These calculated values have been blurred a little, so none is exact

We ran approximate HSE06 on a nearest-neighbor pair of a Ga_Hf substitution and Ga in place of one Hf atom in Hf0.5Zr0.5O2 in hafnia's polar orthorhombic form, with Hf and Zr in alternate (001) planes (remark: the host may rearrange around Ga_Hf–Ga_Hf(0)) and found that its charge-neutral pair binding energy is 1.6 eV.

When substitutional Mg on the Al site directly beside a vacancy left by a missing Al atom in 2H-AlN is calculated with approximate HSE06 (remark: Mg_Al–v_Al can rearrange into a lower defect), the distance of the 0/-1 level below the conduction band is 4.04 eV.